Task: estimate the ML-DFT-r2SCAN result for amorphous B2O3-SiO2-Al2O3 (38.8 mol% B2O3 and 10.4 mol% Al2O3, balance SiO2) (remark: a learned potential made the glass).
Answer: static dielectric constant 3.9

Task: estimate the ML-DFT-r2SCAN result for amorphous Y0.37Si0.36Al0.27OxNy (N/(N+O) = 0.2) (remark: a learned potential made the glass).
Answer: static dielectric constant 12

Q: What does ML-DFT-r2SCAN give for amorphous Zn0.81In0.19O1.095 (remark: a learned potential made the glass)?
A: The static dielectric constant is 13.

Task: estimate the ML-DFT-r2SCAN result for amorphous Zr48S33Se19 (remark: a learned potential made the glass).
Answer: static dielectric constant 21

Q: What does ML-DFT-r2SCAN give for amorphous TiO2/Ga2O3-doped SnO2 (12 mol% TiO2 and 8.7 mol% Ga2O3) (remark: a learned potential made the glass)?
A: The static dielectric constant is 15.

Task: estimate the ML-DFT-r2SCAN result for amorphous Ta45Ni28Hf15Ti12 oxide (remark: a learned potential made the glass).
Answer: static dielectric constant 18

Q: What does ML-DFT-r2SCAN give for amorphous TiO2-ZnO (38 mol% ZnO, balance TiO2) (remark: a learned potential made the glass)?
A: The static dielectric constant is 25.

Task: estimate the ML-DFT-r2SCAN result for amorphous ZnO-WO3-GeO2-In2O3 (33.3 mol% WO3, 28.1 mol% GeO2 and 4.2 mol% In2O3, balance ZnO) (remark: a learned potential made the glass).
Answer: static dielectric constant 10

Task: estimate the ML-DFT-r2SCAN result for amorphous Sb18Si21Te61 (remark: a learned potential made the glass).
Answer: static dielectric constant 19

Task: estimate the ML-DFT-r2SCAN result for amorphous Ta2O5-Al2O3-B2O3 (20 mol% Al2O3 and 15 mol% B2O3, balance Ta2O5) (remark: a learned potential made the glass).
Answer: static dielectric constant 13

Task: estimate the ML-DFT-r2SCAN result for amorphous Nb2O5-In2O3 (45 mol% In2O3, balance Nb2O5) (remark: a learned potential made the glass).
Answer: static dielectric constant 20

Task: estimate the ML-DFT-r2SCAN result for amorphous Sb31Ge14Te55 (remark: a learned potential made the glass).
Answer: static dielectric constant 42

Q: What does ML-DFT-r2SCAN give for amorphous B0.42Al0.34Hf0.24OxNy (N/(N+O) = 0.16) (remark: a learned potential made the glass)?
A: The static dielectric constant is 9.

Task: estimate the ML-DFT-r2SCAN result for amorphous Al79Sc21 oxide (remark: a learned potential made the glass).
Answer: static dielectric constant 11

Task: estimate the ML-DFT-r2SCAN result for amorphous Sc2O3-ZrO2 (34.7 mol% ZrO2, balance Sc2O3) (remark: a learned potential made the glass).
Answer: static dielectric constant 22

Q: What does ML-DFT-r2SCAN give for amorphous TiO2-Al2O3-CaO (28.1 mol% CaO and 17 mol% Al2O3, balance TiO2) (remark: a learned potential made the glass)?
A: The static dielectric constant is 17.

Q: What does ML-DFT-r2SCAN give for amorphous Al0.5C0.5 (2.608 g/cm3) (remark: a learned potential made the glass)?
A: The static dielectric constant is 14.

Task: estimate the ML-DFT-r2SCAN result for amorphous Si39Sn36In19Hf6 oxide (remark: a learned potential made the glass).
Answer: static dielectric constant 10

Q: What does ML-DFT-r2SCAN give for amorphous Te55Si27Se18 (remark: a learned potential made the glass)?
A: The static dielectric constant is 11.

Task: estimate the ML-DFT-r2SCAN result for amorphous Si43Ta41Hf16 oxide (remark: a learned potential made the glass).
Answer: static dielectric constant 10

Q: What does ML-DFT-r2SCAN give for amorphous ZnO-SiO2 (35 mol% SiO2, balance ZnO) (remark: a learned potential made the glass)?
A: The static dielectric constant is 9.

Task: estimate the ML-DFT-r2SCAN result for amorphous Se92Y8 (remark: a learned potential made the glass).
Answer: static dielectric constant 10

Task: estimate the ML-DFT-r2SCAN result for amorphous Ta51Bi49 oxide (remark: a learned potential made the glass).
Answer: static dielectric constant 25

Task: estimate the ML-DFT-r2SCAN result for amorphous SnO2-Na2O-SiO2 (16.6 mol% SiO2 and 10.5 mol% Na2O, balance SnO2) (remark: a learned potential made the glass).
Answer: static dielectric constant 12